According to ML-r2SCAN with HSE06 band edges, Mg on Sn's site in MgSn(SO4)2 [C2/m] (remark: further charges may be stable) has a (+1/0) donor level above the valence band of 0.99 eV.

At the ML-DD-RSH-CAM level, Te on Cd's site in Cd3Cu2Ni4Ge3Te6S6 [P-1] (remark: further charges may be stable) shows a (+1/0) donor level above the valence band of 0.48 eV.

According to ML-r2SCAN with HSE06 band edges, the In_O defect in trigonal Ag2GaAlO4 [P-3m1, no. 164] (remark: further charges may be stable) has a (+1/0) donor level above the valence band of 1.65 eV.

According to ML-r2SCAN+rVV10 with HSE06 band edges, the V_Be defect in tetragonal MgBeSn2P4 [I-4, no. 82] (remark: further charges may be stable) has a (+1/0) donor level above the valence band of 0.68 eV.

At the ML-r2SCAN with HSE06 band edges level, the In_B defect in triclinic BInZrS4 [P-1, no. 2] (remark: further charges may be stable) shows a (+1/0) donor level above the valence band of 0.38 eV.

At the ML-HSE06 hybrid DFT level, Se on As's site in NaW2O5(AsO4) [P212121] (remark: further charges may be stable) shows a (+1/0) donor level above the valence band of 3.04 eV.

At the ML-HSE06 hybrid DFT level, the Cr_Cu defect in orthorhombic NaCuTiS3 [Pnma, no. 62] (remark: further charges may be stable) shows a (+1/0) donor level above the valence band of 0.58 eV.

At the ML-HSE06 hybrid DFT level, the Sr_Ag defect in tetragonal Ag2MgGeO4 [I-4, no. 82] (remark: further charges may be stable) shows a (+1/0) donor level above the valence band of 1.93 eV.

According to ML-HSE06 hybrid DFT, the V_O defect in triclinic Hf7SiO16 [P1, no. 1] (remark: further charges may be stable) has a (+1/0) donor level above the valence band of 4.32 eV.

At the ML-HSE06 hybrid DFT level, the O_N defect in orthorhombic Mg2VN3 [Cmc21, no. 36] (remark: further charges may be stable) shows a (+1/0) donor level above the valence band of 2.09 eV.

At the ML-r2SCAN with HSE06 band edges level, the V_As defect in tetragonal CaGeAs2 [I-42d, no. 122] (remark: further charges may be stable) shows a (+1/0) donor level above the valence band of 0.28 eV.

According to ML-DD-RSH-CAM, the V_N defect in orthorhombic BaGeN2 [Cmce, no. 64] (remark: further charges may be stable) has a (+1/0) donor level above the valence band of 2.74 eV.

According to ML-HSE06 hybrid DFT, Pm on Cd's site in CdGeAsP [I212121] (remark: further charges may be stable; 4f levels left out) has a (+1/0) donor level above the valence band of 1.06 eV.

According to ML-r2SCAN+rVV10 with HSE06 band edges, Ta on Mg's site in Tb2Mg4Se2S5 [P21] (remark: further charges may be stable; 4f levels left out) has a (+1/0) donor level above the valence band of 2.29 eV.

According to ML-HSE06 hybrid DFT, W on Ta's site in Y3TaO7 [C2221] (remark: further charges may be stable) has a (+1/0) donor level above the valence band of 3.22 eV.

At the ML-r2SCAN with HSE06 band edges level, Al on Ge's site in BaGeO3 [P212121] (remark: further charges may be stable) shows a (+1/0) donor level above the valence band of 1.15 eV.

According to ML-r2SCAN with HSE06 band edges, the N_C defect in monoclinic C4H4N2 [P21/c, no. 14] (remark: further charges may be stable) has a (+1/0) donor level above the valence band of 1.10 eV.

According to ML-r2SCAN with HSE06 band edges, the Mn_Cu defect in tetragonal CaCu2O4 [I41/a, no. 88] (remark: further charges may be stable) has a (+1/0) donor level above the valence band of 1.76 eV.

According to ML-r2SCAN+rVV10 with HSE06 band edges, interstitial K in FrK2Sb [Fm-3m] (remark: further charges may be stable) has a (+1/0) donor level above the valence band of 1.55 eV.

According to ML-r2SCAN with HSE06 band edges, the Ca_Zn defect in orthorhombic Ca2ZnO3 [Pnma, no. 62] (remark: further charges may be stable) has a (+1/0) donor level above the valence band of 0.53 eV.

According to ML-DD-RSH-CAM, F on O's site in Au2(Se2O5)(SeO3)2 [C2/c] (remark: further charges may be stable) has a (+1/0) donor level above the valence band of 2.65 eV.

At the ML-HSE06 hybrid DFT level, the V_N defect in orthorhombic YAlN2 [Pna21, no. 33] (remark: further charges may be stable) shows a (+1/0) donor level above the valence band of 2.96 eV.

According to ML-r2SCAN+rVV10 with HSE06 band edges, the F_S defect in cubic Ag3NbS4 [P-43m, no. 215] (remark: further charges may be stable) has a (+1/0) donor level above the valence band of 1.38 eV.

According to ML-HSE06 hybrid DFT, the Ga_W defect in rhombohedral Ba3W2S9 [R-3c, no. 167] (remark: further charges may be stable) has a (+1/0) donor level above the valence band of 0.53 eV.

According to ML-HSE06 hybrid DFT, the V_Sb defect in orthorhombic Sr3ScInSb4 [Pnnm, no. 58] (remark: further charges may be stable) has a (+1/0) donor level above the valence band of 0.74 eV.

According to ML-HSE06 hybrid DFT, the Cl_O defect in monoclinic RbSe2O3 [Cc, no. 9] (remark: further charges may be stable) has a (+1/0) donor level above the valence band of 1.86 eV.

At the ML-r2SCAN+rVV10 with HSE06 band edges level, I on Te's site in CuAlTe2 [P-42m] (remark: further charges may be stable) shows a (+1/0) donor level above the valence band of 1.42 eV.

According to ML-HSE06 hybrid DFT, Cl on O's site in BaMg2O3 [Immm] (remark: further charges may be stable) has a (+1/0) donor level above the valence band of 4.68 eV.

According to ML-HSE06 hybrid DFT, the Sm_Ba defect in trigonal BaB3N3F2 [P321, no. 150] (remark: further charges may be stable; 4f levels left out) has a (+1/0) donor level above the valence band of 4.67 eV.

According to ML-DD-RSH-CAM, Li on Mg's site in Mg2InPN4 [Pmn21] (remark: further charges may be stable) has a (+1/0) donor level above the valence band of 0.29 eV.

At the ML-HSE06 hybrid DFT level, the Mn_Sc defect in monoclinic ScAl7N8 [Cm, no. 8] (remark: further charges may be stable) shows a (+1/0) donor level above the valence band of 1.68 eV.

At the ML-r2SCAN with HSE06 band edges level, the O_i defect in tetragonal Cs2OsO2Br4 [I4/mmm, no. 139] (remark: further charges may be stable) shows a (+1/0) donor level above the valence band of 0.51 eV.